amorphous Sr53C33Hf14 oxide by ML-r2SCAN (remark: a learned potential made the glass) => dielectric constant κ (static) 11.4
amorphous Si53S47 by ML-r2SCAN (remark: a learned potential made the glass) => dielectric constant κ (static) 7.15